ML estimates.

When the cubic FeSi(100)/cubic Si(100) heterointerface, fit 2 is calculated with ML-r2SCAN+rVV10 with HSE06 band edges, the valence band offset of FeSi with respect to Si is -0.3 eV.
We ran ML-r²SCAN on a-(SiO2)0.485(La2O3)0.227(Sc2O3)0.189(Y2O3)0.098 (remark: a learned potential made the glass) and found that its predicted electronic band gap taking tail states into account is 4.4 eV.
We ran ML-r2SCAN+rVV10 on a (102) slab of ZnInTb2 (P4/mmm) and found that its workfunction is 3.7 eV.
We ran ML-r2SCAN+rVV10 on F-43m YNiBi(110) on F-43m InAs(110) (remark: this method failed a lab check) and found that its separation work is 1.7 J/m2.
We ran ML-r²SCAN on CaFe2Si3As11Pd15 (P63/mcm) and found that its incompressibility is 132 GPa.
When Se vacancy in Si4PH12Se4 (P43212) (in the growth that favours it most) is calculated with ML-r2SCAN+rVV10 with HSE06 band edges (remark: further charges may be stable), the ΔH_f (E_F = E_VBM + E_g/2) is 1.4 eV.
When amorphous Hf80Sr11Sc9 oxide is calculated with ML-r2SCAN+rVV10 (remark: a learned potential made the glass), the material density is 8.4 g/cm^3.
When As on Al's site in InAl2As3 (Cc) (in the growth that favours it most) is calculated with ML-r2SCAN with HSE06 band edges (remark: further charges may be stable), the ΔH_f (E_F = E_VBM + E_g/2) is 1.6 eV.
We ran ML-r²SCAN on SnTi3O8 (P2) (remark: without LO-TO splitting) and found that its top zone-centre optical mode is 809 cm^-1.
When R-3m Ca2AsI(10-14) on P4mm BaTiO3(110) is calculated with ML-r2SCAN+rVV10 with HSE06 band edges, the valence band offset of Ca2AsI with respect to BaTiO3 is 3.0 eV.
We ran ML-r²SCAN on Au4RuHfO10 (Cmme) and found that its free-carrier plasma frequency is 1.1 eV.
We ran ML-r²SCAN on a (10-17) slab of TiZnO3 (R-3) and found that its specific surface energy is 0.9 J/m2.
When ordered Sr4Hf1.5Zr4Ti1.5N12 (P2/m) is calculated with ML-r²SCAN, the ΔE_f is -1.7 eV per atom.
We ran ML-r2SCAN+rVV10 on orthorhombic CaTi2O4(001)/wurtz-stannite AgCd2GaS4(100) (remark: this method failed a lab check) and found that its separation work is 1.4 J/m2.
We ran ML-HSE on Cu5La5Si4TeS7 (C2) and found that its predicted VBM–CBM gap is 0.8 eV.
We ran ML-r2SCAN+rVV10 with HSE06 band edges on monolayer Bi2Te3 on Hf(0001) (remark: this method failed a lab check) and found that its Schottky barrier Φ_n is -0.7 eV.
When AlLi7IN3 (Cmmm) is calculated with ML-r²SCAN, the electron effective mass m* is 0.4 mₑ.
When a (010) slab of Mg2TeO5 (Cmcm) is calculated with ML-r²SCAN, the specific surface energy is 0.9 J/m2.
We ran ML-r2SCAN+rVV10 on Sn3Hg5Ba2 (Ibam) and found that its free-carrier plasma frequency is 3.2 eV.
We ran ML-r2SCAN+rVV10 on InLaN2 (R-3c) and found that its modulus of rigidity (G) is 52 GPa.
When cubic GeTe(100)/wurtzite-derived Mg2PN3(100) is calculated with ML-r2SCAN+rVV10 (remark: this method failed a lab check), the separation work is 0.7 J/m2.
When Mo5Ti3C3 (P4/mmm) is calculated with ML-r²SCAN, the modulus of rigidity (G) is 128 GPa.
When the cubic Na2Se(111)/hexagonal BaAgSb(0001) heterointerface is calculated with ML-r2SCAN+rVV10 with HSE06 band edges, the valence band offset of Na2Se with respect to BaAgSb is -2.7 eV.
We ran ML-r2SCAN+rVV10 on a-(B2O3)0.419(SiO2)0.353(ZrO2)0.176(La2O3)0.051 (remark: a learned potential made the glass) and found that its Young's modulus E is 50 GPa.
We ran ML-r²SCAN on IrCu3Sr3 (Cmcm) and found that its incompressibility is 48 GPa.
When Pm-3m KZnF3(110) on P-421m AgYTe2(101) is calculated with ML-r2SCAN+rVV10 (remark: this method failed a lab check), the separation work is 0.9 J/m2.
We ran ML-r²SCAN on V2Ga4O11 (R32) (remark: without LO-TO splitting) and found that its top zone-centre optical mode is 993 cm^-1.
When NpMgTl2S4 (P2/m) is calculated with ML-r²SCAN, the electronic contribution to the dielectric constant is 7.4.
We ran ML-HSE on substitutional nitrogen on the oxygen site in NiO2 (P-3m1) (remark: further charges may be stable) and found that its (0/-) CTL above the VBM is 1.6 eV.
When the (112) surface of MgP (Imma) is calculated with ML-r²SCAN, the E_vac − E_VBM is 4.3 eV.
When NiGeS (P213) is calculated with ML-HSE, the predicted VBM–CBM gap is 0.4 eV.
We ran ML-r²SCAN on a-(Ta2O5)0.786(BaO)0.214 (remark: a learned potential made the glass) and found that its DC dielectric constant is 19.